Surrogate-model predictions

Within ML-predicted r²SCAN+rVV10, P6/mmm TiB2(0001) on Pm-3m TaIr3(111) is found to have a W_sep of 6.06 J/m2.

Within ML-predicted r²SCAN+rVV10, the BaSrTi2O6 (100) (I4mm) [perovskite (110)]/CaSnO3 (10-14) (R-3) interface is found to have a W_sep of 1.66 J/m2.

Within ML-predicted r²SCAN+rVV10, the ZrC (100) (Fm-3m)/Sb2Se3 (100) (Pnma) interface (remark: this method failed a lab check: work of separation) is found to have a W_sep of 0.59 J/m2.

Within ML-predicted r²SCAN+rVV10, the SrBi2O4 (100) (C2/m)/BaSnO3 (100) (Pm-3m) interface is found to have a W_sep of 0.68 J/m2.

the Cr (110)/MoB (112) (α-MoB structure) interface was studied in ML-predicted r²SCAN+rVV10 (remark: this method has passed no lab check, and failed one on pairs that react), where its W_sep equals 4.36 J/m2.

the Pb (111) (Fm-3m)/Co2Al9 (101) (P21/c) interface was studied in ML-predicted r²SCAN+rVV10, where its W_sep equals 1.79 J/m2.

the Au (111) (Fm-3m)/Ga2O3 (0001) (R-3c) interface was studied in ML-predicted r²SCAN+rVV10 (remark: this method failed a lab check: work of separation), where its W_sep equals 0.92 J/m2.

F-43m BN(100) on I-42m Zr3GeO8(001) was studied in ML-predicted r²SCAN+rVV10, where its W_sep equals 4.46 J/m2.